1. LaYTe3 (Cmcm), P on Te's site, in the growth that favours it most: ML-r2SCAN+rVV10 with HSE06 band edges (remark: further charges may be stable) defect formation energy with E_F halfway between the VBM and CBM 0.80 eV
2. largely disordered Tc3Pb/Al2O3 stack: ML-r2SCAN (remark: a learned potential made the glass) W_sep (unrelaxed) 0.76 J/m²